Calculated results with some random noise added

crystal  space group  system  functional  remark  result
zinc-blende GaP  -  Ga vacancy  approximate HSE06  v_Ga can rearrange into a lower defect  -1/-2 charge-state transition energy above the VBM 0.47 eV
InP  F-43m  Fe migration by the vacancy mechanism, zinc-blende, on In's site, paired with a vacancy of In, charge -3, unpaired electrons: 5  approximate r2SCAN  -  migration enthalpy (in all three dimensions) 1.24 eV